Rough figures, taken from calculations and perturbed at random

At the approximate r2SCAN meta-GGA level, $\mathrm{N_{i}}$ diffusion in MoS$_2$ (space group P6$_3$/mmc, hexagonal) (bulk 2H, singly negative) shows a migration barrier in the (0 0 1) plane of 2.23 eV.
At the approximate HSE06 hybrid DFT level, Fe migration by the vacancy mechanism in La2O3 (space group P-3m1) (hexagonal, on La's site, paired with a vacancy of La, charge -3, unpaired electrons: 5) shows a migration barrier in the (0 0 1) plane of 1.52 eV.
At the approximate r2SCAN meta-GGA level, W migration by the interstitial mechanism in GeO2 (space group P3121) (α-quartz, charge +2) (remark: r2SCAN's barrier changed by +0.51 eV from the smaller supercell to the larger, so it may not be converged in the cell's size; In r2SCAN a form with the displaced host atom further from the guest, or the host further rearranged, lies up to 0.1 eV below the lowest compact form) shows an energy barrier for migration along [0 0 1] of 2.07 eV.
According to approximate r2SCAN meta-GGA, Be migration by the interstitial mechanism in CaF2 (space group Fm-3m) (fluorite-type, charge +2) has an E$_m$ (3D) of 0.77 eV.
According to approximate r2SCAN meta-GGA, $\mathrm{Cl_{i}}$ diffusion in TiO$_2$ (space group I4$_1$/amd, tetragonal) (anatase, singly negative) has a migration barrier in the (0 0 1) plane of 0.55 eV.
According to approximate r2SCAN meta-GGA, vacancy-mediated germanium diffusion on the gallium sublattice in GaAs (space group F$\bar{4}$3m, cubic) (zinc-blende, doubly negative) has an E$_m$ (3D) of 2.27 eV.
At the approximate r2SCAN meta-GGA level, $\mathrm{C_{i}}$ diffusion in Y$_3$Al$_5$O$_{12}$ (space group Ia$\bar{3}$d, cubic) (garnet, net charge +4) shows an E$_m$ (3D) of 2.11 eV.
At the approximate r2SCAN meta-GGA level, $\mathrm{Fe_{i}}$ diffusion in Ga$_2$O$_3$ (space group C2/m, monoclinic) (β-phase, triply positive, unpaired electrons: 5) shows an energy barrier for migration along [0 1 0] of 0.94 eV.
At the approximate HSE06 hybrid DFT level, $\mathrm{Hf_{i}}$ diffusion in SnO$_2$ (space group P4$_2$/mnm, tetragonal) (rutile, net charge +4) shows an energy barrier for migration along [0 0 1] of 1.56 eV.
According to approximate r2SCAN meta-GGA, $\mathrm{In_{i}}$ diffusion in GaSb (space group F$\bar{4}$3m, cubic) (zinc-blende, singly positive) has an E$_m$ (3D) of 1.29 eV.
At the approximate r2SCAN meta-GGA level, vacancy-mediated arsenic diffusion on the phosphorus sublattice in GaP (space group F$\bar{4}$3m, cubic) (zinc-blende, singly positive) shows an E$_m$ (3D) of 2.71 eV.
At the approximate r2SCAN meta-GGA level, vacancy-mediated sulfur diffusion on the oxygen sublattice in ZrSiO$_4$ (space group I4$_1$/amd, tetragonal) (zircon-type, doubly positive) shows an E$_m$ (3D) of 2.42 eV.
According to approximate HSE06 hybrid DFT, vacancy-mediated oxygen diffusion on the nitrogen sublattice in Si$_3$N$_4$ (space group P6$_3$/m, hexagonal) (β-phase, doubly positive) (remark: At the highest saddle the closed shell isn't the lowest electronic state) has an energy barrier for migration along [0 0 1] of 5.59 eV.
At the approximate r2SCAN meta-GGA level, $\mathrm{O_{i}}$ diffusion in TiN (space group Fm$\bar{3}$m, cubic) (rock-salt) shows an E$_m$ (3D) of 1.54 eV.
According to approximate r2SCAN meta-GGA, Ge migration by the interstitial mechanism in WS2 (space group P63/mmc) (bulk 2H, charge 0) (remark: r2SCAN's barrier changed by -0.12 eV from the smaller supercell to the larger, so it may not be converged in the cell's size) has a migration barrier in the (0 0 1) plane of 0.74 eV.
According to approximate HSE06 hybrid DFT, F migration by the interstitial mechanism in LiTaO3 (space group R3c) (rhombohedral, charge -1) has an E$_m$ (3D) of 0.19 eV.
According to approximate HSE06 hybrid DFT, P migration by the vacancy mechanism in BAs (space group F-43m) (zinc-blende, on As's site, paired with a vacancy of As, charge +1) (remark: r2SCAN's barrier changed by +0.53 eV from the smaller supercell to the larger, so it may not be converged in the cell's size; The final single points moved r2SCAN's barrier by -0.16 eV, so it depends on the k-points, or on which electronic state a run finds; In r2SCAN the search met a form with two or more host atoms on other elements' sites, 4.3 eV under the path's top; In r2SCAN a state with 2 unpaired electrons is lower at the lowest form or the saddle, and no path was calculated in it) has an E$_m$ (3D) of 6.21 eV.
According to approximate r2SCAN meta-GGA, Mg migration by the vacancy mechanism in Co (space group P63/mmc) (hcp, on Co's site, paired with a vacancy of Co) has an E$_m$ (3D) of 1.27 eV.
At the approximate HSE06 hybrid DFT level, Ag migration by the interstitial mechanism in HfSiO4 (space group I41/amd) (zircon-type, charge 0, unpaired electrons: 1) shows an energy barrier for migration along [0 0 1] of 0.48 eV.
According to approximate HSE06 hybrid DFT, $\mathrm{Ge_{i}}$ diffusion in ZnTe (space group F$\bar{4}$3m, cubic) (zinc-blende, net charge 0) (remark: The lowest form's or the saddle's largest moves, in the smaller cell and then in HSE06, add up to over 0.8 Å, so HSE06's value is less sure) has an E$_m$ (3D) of 0.78 eV.
According to approximate r2SCAN meta-GGA, vacancy-mediated oxygen diffusion on the carbon sublattice in SiC (space group P6$_3$mc, hexagonal) (4H, net charge 0) has a migration barrier in the (0 0 1) plane of 3.34 eV.
According to approximate HSE06 hybrid DFT, vacancy-mediated sulfur diffusion on the nitrogen sublattice in GaN (space group P6$_3$mc, hexagonal) (wurtzite, doubly positive) (remark: The guest and the vacancy have formal charges of one sign, so they may repel, and be kept together only by the definition) has a migration barrier in the (0 0 1) plane of 4.29 eV.
According to approximate r2SCAN meta-GGA, $\mathrm{Sb_{i}}$ diffusion in CdTe (space group F$\bar{4}$3m, cubic) (zinc-blende, triply positive) has an E$_m$ (3D) of 0.67 eV.
At the approximate HSE06 hybrid DFT level, $\mathrm{Ar_{i}}$ diffusion in HfO$_2$ (space group Pca2$_1$, orthorhombic) (polar orthorhombic, net charge 0) shows an energy barrier for migration along [1 0 0] of 1.64 eV.
According to approximate HSE06 hybrid DFT, $\mathrm{Cl_{i}}$ diffusion in MgO (space group Fm$\bar{3}$m, cubic) (rock-salt, singly positive) has an E$_m$ (3D) of 2.5 eV.
According to approximate HSE06 hybrid DFT, $\mathrm{S_{i}}$ diffusion in BN (space group P6$_3$/mmc, hexagonal) (hexagonal, doubly negative) has a migration barrier in the (0 0 1) plane of 1.08 eV.
According to approximate r2SCAN meta-GGA, $\mathrm{Li_{i}}$ diffusion in ZnSe (space group F$\bar{4}$3m, cubic) (zinc-blende, singly positive) has an E$_m$ (3D) of 0.27 eV.
According to approximate r2SCAN meta-GGA, $\mathrm{Ag_{i}}$ diffusion in YF$_3$ (space group Pnma, orthorhombic) (orthorhombic, net charge 0, unpaired electrons: 1) has an energy barrier for migration along [0 1 0] of 0.15 eV.
According to approximate r2SCAN meta-GGA, vacancy-mediated nitrogen diffusion on the oxygen sublattice in Al$_2$O$_3$ (space group R$\bar{3}$c, rhombohedral) (corundum, singly negative) (remark: At the highest saddle the closed shell isn't the lowest electronic state) has an E$_m$ (3D) of 5.33 eV.
According to approximate HSE06 hybrid DFT, $\mathrm{Si_{i}}$ diffusion in BeO (space group P6$_3$mc, hexagonal) (wurtzite, net charge 0) (remark: The test that the top is a first-order saddle didn't settle) has a migration barrier in the (0 0 1) plane of 0.75 eV.
According to approximate r2SCAN meta-GGA, H migration by the interstitial mechanism in LaAlO3 (space group R-3c) (rhombohedral, charge -1) has a migration barrier in the (0 0 1) plane of 1.08 eV.
At the approximate HSE06 hybrid DFT level, $\mathrm{Ca_{i}}$ diffusion in WSe$_2$ (space group P6$_3$/mmc, hexagonal) (bulk 2H, doubly positive) (remark: r2SCAN's barrier changed by -0.26 eV from the smaller supercell to the larger, so it may not be converged in the cell's size) shows a migration barrier in the (0 0 1) plane of 1.19 eV.